Estimates from a network trained on simulations for materials that may not exist (not calculations)

amorphous (HfO2)0.586(SrO)0.309(Al2O3)0.105
functional: ML-r2SCAN+rVV10
remark: a learned potential made the glass
Young's modulus: 105 GPa

DyOF (R-3m), (10-11) surface, from the bulk band edges
functional: ML-r2SCAN
remark: 4f levels left out
ionization energy: 7.4 eV

junction between InxGa1−xAs (x = 0.5625) and In0.375Ga0.625As0.75P0.25, (001) orientation, at the in-plane lattice constant of In0.25Ga0.75As
functional: ML-HSE06 with spin–orbit coupling
remark: this method failed a lab check
hole barrier from the first layer into the second: 0.2 eV

AlBMgO4 (Imma)
functional: ML-r2SCAN
static permittivity: 9

Ta2SiO7 (P2/c), (010) surface
functional: ML-r2SCAN
surface energy: 1.0 J/m2

AlNi2Ti3 (Fd-3m), neutral aluminum monovacancy (V_Al), μ_Al at the Al-rich limit
functional: ML-r2SCAN
defect formation energy: 3.2 eV

1L SnS supported on VN(100)
functional: ML-r2SCAN+rVV10 with HSE06 band edges
remark: this method failed a lab check
electron barrier: 0.6 eV

AlMgNi2 (P4/mmm)
functional: ML-r2SCAN
shear modulus: 58 GPa